Calculated results with some random noise added

According to approximate HSE06, a C_Ga-Mg_Ga pair in GaN has a binding energy (positive if they attract) (C_Ga(+1) + Mg_Ga(-1) → C_Ga–Mg_Ga(0)) of 0.84 eV.
At the approximate HSE06 level, a P_Si-Sn_Ge pair in zincblende SiGe [F-43m, #216] (compositionally ordered alloy) (remark: P_Si–Sn_Ge(+1) can rearrange into a lower defect; P_Si(+1) can rearrange into a lower defect; Sn_Ge(0) can rearrange into a lower defect) shows a binding energy (positive if they attract) (Fermi level at mid-gap) of 0.23 eV.
At the approximate HSE06 level, a Ca_Zr-N_O pair in baddeleyite (ZrO2) (remark: the host may rearrange around N_O(+3)) shows a binding energy (positive if they attract) (Ca_Zr(-2) + N_O(+3) → Ca_Zr–N_O(+1)) of 1.87 eV.
According to approximate HSE06, Sb on Si's site next to interstitial O in diamond cubic Si [Fd-3m] has a binding energy (positive if they attract) (Fermi level at mid-gap) of -0.32 eV.
At the approximate HSE06 level, a P_Si-H_i pair in zincblende SiC shows a binding energy (positive if they attract) (between neutral defects) of 1.51 eV.
At the approximate HSE06 level, Al on B's site next to C on B's site in h-BN [P63/mmc] shows a binding energy (positive if they attract) (Al_B(-1) + C_B(0) → Al_B–C_B(-1)) of 0.55 eV.
At the approximate HSE06 level, C on O's site next to interstitial Ga in beta-Ga2O3 [C2/m] (remark: C_O–Ga_i(+6) may not be converged) shows a binding energy (positive if they attract) (C_O(+3) + Ga_i(+3) → C_O–Ga_i(+6)) of -1.8 eV.
At the approximate HSE06 level, a C_Si-H_i pair in β-Si3N4 shows a binding energy (positive if they attract) (C_Si(-2) + H_i(-1) → C_Si–H_i(-3)) of 1.32 eV.
According to approximate HSE06, a Sc_Mg-Sc_Mg pair in MgO has a binding energy (positive if they attract) (between neutral defects) of 0.76 eV.
According to approximate HSE06, a Sc_Hf-H_i pair in HfZrO4 [Pc, #7] (compositionally ordered alloy) has a binding energy (positive if they attract) (Sc_Hf(-1) + H_i(+1) → Sc_Hf–H_i(0)) of 0.55 eV.
At the approximate HSE06 level, a Sn_Ga-H_i pair in InGaZnO4 [P2/m, #10] (compositionally ordered alloy) shows a binding energy (positive if they attract) (Fermi level at the conduction band's bottom) of -0.03 eV.
At the approximate HSE06 level, Y on Hf's site next to Y on Hf's site in HfO2 [Pca21] shows a binding energy (positive if they attract) (Y_Hf(-1) + Y_Hf(-1) → Y_Hf–Y_Hf(-2)) of -0.02 eV.